Estimates for ideal, clean interfaces

- Pm-3m MgAg(100) on P63/mmc WS2(0001): ML-predicted r2SCAN+rVV10 (remark: this method failed a lab check: work of separation) interfacial work of separation 0.88 J m-2
- LaGa2(0001) on Pd2B(101): ML-predicted r2SCAN+rVV10 interfacial work of separation 2.96 J m-2